Estimates for ideal, clean interfaces

We ran ML-estimated r2SCAN+rVV10 on BaF2 (110) [Fm-3m] with an Au2O3 (010) [Fdd2] overlayer and found that its interfacial work of separation is 0.97 J m⁻².

When AlB2 (0001) [P6/mmm] with a Mo3Si (100) [Pm-3n] overlayer is calculated with ML-estimated r2SCAN+rVV10, the interfacial work of separation is 3.78 J m⁻².

When HfSi2 (001) [Cmcm] with a V (111) [Im-3m] overlayer is calculated with ML-estimated r2SCAN+rVV10, the interfacial work of separation is 4.18 J m⁻².

We ran ML-estimated r2SCAN+rVV10 on Ni3P (110) [I-4] with a TbZn (110) [Pm-3m] overlayer and found that its interfacial work of separation is 2.9 J m⁻².

When KNdS2 (10-14) [R-3m] with a LaP (100) [Fm-3m] overlayer is calculated with ML-estimated r2SCAN+rVV10, the interfacial work of separation is 1.11 J m⁻².

When Pm-3m TiRu(100) on Fm-3m Rb2PtCl6(100) is calculated with ML-estimated r2SCAN+rVV10 (remark: this method failed a lab check: work of separation), the interfacial work of separation is 0.97 J m⁻².

When YF3 (010) [Pnma] with a Cu (111) [Fm-3m] overlayer is calculated with ML-estimated r2SCAN+rVV10 (remark: this method failed a lab check: work of separation), the interfacial work of separation is 0.37 J m⁻².

We ran ML-estimated r2SCAN+rVV10 on Hf2Si (001) [I4/mcm] with a Tm (10-11) [P63/mmc] overlayer and found that its interfacial work of separation is 3.32 J m⁻².